Neural-network predictions for real and hypothetical materials:

We ran ML-r2SCAN on rhombohedral Au4O [R-3m] and found that its formation energy is 0.06 eV/atom. We ran ML-r2SCAN+rVV10 on amorphous N53K47 oxide (remark: a learned potential made the glass) and found that its formation energy is -1.58 eV/atom. We ran ML-r2SCAN on the (10-10) surface plane of hexagonal K2GeSi3O9 [P6_3/m] and found that its ionization potential is 6.24 eV. When the (001) surface plane of monoclinic Ga6S7 [P2_1/m] is calculated with ML-r2SCAN+rVV10, the surface energy is 0.24 J/m2. We ran ML-r2SCAN+rVV10 on a neutral O vacancy in O3Sb2 [Ia-3] (O-rich) and found that its formation energy is 3.65 eV. We ran ML-r2SCAN on orthorhombic K14La2Si8Pt3O29 [Amm2] and found that its electron effective mass is 3.7 m_e. When amorphous silicon zirconium oxide (Zr/(Si+Zr) = 0.27) is calculated with ML-r2SCAN+rVV10 (remark: a learned potential made the glass), the formation energy is -3.12 eV/atom. When triclinic Rb2AgBBr6 [P1] is calculated with ML-r2SCAN, the hole mass is 1.82 m_e. When hexagonal CsHgNO3I2 [P6_3/mmc] is calculated with ML-HSE06, the estimated band gap is 3.94 eV. When amorphous titanium silicon oxide (Si/(Ti+Si) = 0.4) is calculated with ML-r2SCAN (remark: a learned potential made the glass), the formation energy is -2.93 eV/atom. We ran ML-r2SCAN+rVV10 with HSE06 band edges on 1L SnS2 on an In(001) electrode (remark: this method failed a lab check) and found that its electron barrier is 0.20 eV. We ran ML-r2SCAN, quasi-harmonic to first order on Sr4TiO6 [R-3c] and found that its mean linear thermal expansion at 300 K by r2SCAN is 13.0 10⁻⁶/K.